Task: estimate the ML-r²SCAN result for BaPb(VO4)2 in C2/m.
Answer: effective hole mass 2.7 m₀

Q: What does ML-r²SCAN+rVV10 give for C10H28Cl2N2O2S2 in P-1?
A: The effective hole mass is 12 m₀.

Q: What does ML-r²SCAN+U give for Mn2Si2O7 in C2/m?
A: The effective hole mass is 3.2 m₀.

Task: estimate the ML-r²SCAN+rVV10 result for C11H10O5 in Pnnm.
Answer: effective hole mass 7 m₀

Task: estimate the ML-r²SCAN result for RbScW2O8 in P-3m1.
Answer: effective hole mass 4 m₀

Q: What does ML-r²SCAN+rVV10 give for Ba2OS in Pmn21?
A: The effective hole mass is 1.3 m₀.

Q: What does ML-r²SCAN+rVV10 give for Cs6K15ZrBi2Br9O11 in P-1?
A: The effective hole mass is 22 m₀.

Task: estimate the ML-r²SCAN+rVV10 result for CdBeS2 in P212121.
Answer: effective hole mass 1.1 m₀

Task: estimate the ML-r²SCAN+rVV10 result for AgICl in P-1.
Answer: effective hole mass 0.9 m₀

Task: estimate the ML-r²SCAN+rVV10 result for CsCuSiS3 in C2221.
Answer: effective hole mass 3.1 m₀

Q: What does ML-r²SCAN+rVV10 give for C13H10Br2N2O in C2/c?
A: The effective hole mass is 7 m₀.

Q: What does ML-r²SCAN+U, averaged at 300 K, over all directions give for Ni5ZrO4(BO3)2 in Pnma?
A: The average effective mass of holes is 4 m₀.

Q: What does ML-r²SCAN give for Na3SrAlClF12 in P2/m?
A: The effective hole mass is 20 m₀.

Q: What does ML-r²SCAN+rVV10 give for Hg3ZrSe2Cl6 in P21/c?
A: The effective hole mass is 3.0 m₀.

Q: What does ML-r²SCAN+U give for Sr3MnO5 in I4/mmm?
A: The effective hole mass is 1.9 m₀.

Q: What does ML-r²SCAN+rVV10 give for Cs2LiGdCl6 in P4122?
A: The effective hole mass is 3 m₀.

Task: estimate the ML-r²SCAN+rVV10 result for Si6H6Li2O6 in C2/m.
Answer: effective hole mass 1.8 m₀

Task: estimate the ML-r²SCAN+rVV10 result for ordered TlBTe0.25Se1.75S in Cm.
Answer: effective hole mass 1.2 m₀

Task: estimate the ML-r²SCAN+rVV10 result for Rb2Cu2HfS4 in C2/m.
Answer: effective hole mass 0.8 m₀

Q: What does ML-r²SCAN give for Ba4Ce3YCu2Te2O9 in P-1?
A: The effective hole mass is 18 m₀.

Task: estimate the ML-r²SCAN result for KNaBaMgI6 in P21/c.
Answer: effective hole mass 2.9 m₀

Q: What does ML-r²SCAN give for LiBiO2 in R-3m?
A: The effective hole mass is 1.0 m₀.

Q: What does ML-r²SCAN give for Li2GeN2 in I4/mmm?
A: The effective hole mass is 1.2 m₀.

Q: What does ML-r²SCAN+U give for MgNi2O4 in P-1?
A: The effective hole mass is 2.3 m₀.

Q: What does ML-r²SCAN+rVV10 give for SrCdPF in P4/nmm?
A: The effective hole mass is 0.6 m₀.

Task: estimate the ML-r²SCAN+rVV10 result for C7H6N2O5 in Cc.
Answer: effective hole mass 10 m₀

Task: estimate the ML-r²SCAN result for RbZnBaF6 in C2/c.
Answer: effective hole mass 16 m₀

Q: What does ML-r²SCAN+rVV10 give for Rb2AcBiSe4 in P2/m?
A: The effective hole mass is 1.3 m₀.

Task: estimate the ML-r²SCAN+rVV10 result for K2ZnCl4 in Pnma.
Answer: effective hole mass 2.8 m₀

Q: What does ML-r²SCAN+rVV10 give for As2OF8 in P2/c?
A: The effective hole mass is 20 m₀.

Task: estimate the ML-r²SCAN+rVV10 result for RaAmPdS6 in P-1.
Answer: effective hole mass 3 m₀

Task: estimate the ML-r²SCAN+rVV10 result for Cs14AgS2Br11 in R-3c.
Answer: effective hole mass 17 m₀